Fe7Ce3Fr3F30 (P-3) / ML-r2SCAN+U and HSE06 / static dielectric constant: 9.7
BaSrHf4O10 (C2) / ML-r2SCANh / static dielectric constant: 26.8
VMgO3 (Cmcm) / ML-r2SCAN, with HSE06's ε∞ / static dielectric constant: 5.79
Fe2TeO6 (Pbcn) / ML-r2SCAN+U and HSE06 / static dielectric constant: 17.2
Zr7CeO16 (P-1) / ML-r2SCAN / static dielectric constant: 22.3
SnSrSiO4 (P2_12_12_1) / ML-r2SCAN / static dielectric constant: 12.5
Ba6Ti3Co3Te2As4O28 (P-1) / ML-r2SCAN+U and HSE06 / static dielectric constant: 15.6
Al4Bi2S9 (P2_1/m) / ML-r2SCAN and r2SCAN+rVV10 / static dielectric constant: 19.3
NiCo3Sc3Nd2O13 (P1) / ML-r2SCAN+U / static dielectric constant: 18.3
Al2ScY2CaF17 (P-1) / ML-r2SCAN0 / static dielectric constant: 6.41
Y11La5O24 (P1) / ML-r2SCAN / static dielectric constant: 14.7
ZnLa2O4 (Cmce) / ML-r2SCAN, with HSE06's ε∞ / static dielectric constant: 42.3
δ-AlO3H3 / ML-r2SCAN / static dielectric constant: 6.9
SrSbO2Cl (Cmcm) / ML-r2SCAN / static dielectric constant: 11.1
MnCd2Te3 (Imm2) / ML-r2SCAN and r2SCAN+rVV10 / static dielectric constant: 9.7
In3AgP2Te2 (P-4m2) / ML-r2SCAN and r2SCAN+rVV10 / static dielectric constant: 12.8
Ca5GdBiI10 (I4/mmm) / ML-r2SCAN+rVV10 and HSE06 / static dielectric constant: 8.1
InZn2LiTe4 (I-42m) / ML-HSEsol / static dielectric constant: 9.4
UPdS4 (R-3m) / ML-r2SCANh / static dielectric constant: 18.0
GdNaTe2 (R-3m) / ML-r2SCAN+rVV10 and PBEsol / static dielectric constant: 15.2
SnMn2S4 (Pnma) / ML-r2SCAN and HSE06 / static dielectric constant: 12.6
MnMgGe2O6 (C2/c) / ML-r2SCAN+U and HSE06 / static dielectric constant: 8.6
SrTi2Al2O8 (Amm2) / ML-r2SCAN / static dielectric constant: 10.3
Bi2FeF8 (C2/m) / ML-r2SCAN+U and HSE06 / static dielectric constant: 20.1
SrLi2CaAl2Sb4 (P2/m) / ML-r2SCAN / static dielectric constant: 16.2
Ce2Y2O7 (Fd-3m) / ML-r2SCAN+rVV10 / static dielectric constant: 26.2
FeCuAlBaO5 (I4_1/acd) / ML-r2SCAN+U and HSE06 / static dielectric constant: 13.1
Mo2ThO8 (C2/c) / ML-r2SCAN / static dielectric constant: 12.8
YScSe3 (Pnma) / ML-r2SCAN / static dielectric constant: 21.7
BaZnO3H3Cl (P2_1/m) / ML-r2SCAN+rVV10 and HSE06 / static dielectric constant: 8.3
Pb2In4Mn3Ti3O18 (P2_1/c) / ML-r2SCAN+U and HSE06 / static dielectric constant: 44.5
HfYONS (P3m1) / ML-r2SCAN / static dielectric constant: 17.7